Approximate values from a learned model (not calculations).

Compound  Functional  Remark  Interface separation energy [J/m²]
AgMg(110) on TiO2(101) (rutile structure)  ML-r2SCAN+rVV10  this method failed a lab check  1.37
CuPd(110)/OsB₂(110)  ML-r2SCAN+rVV10  this method failed a lab check  3.73
Be(0001) on TaB(101) (CrB structure)  ML-r2SCAN+rVV10  this method failed a lab check  3.65
Ba(110)/LiYF₄(101)  ML-r2SCAN+rVV10  this method failed a lab check  0.53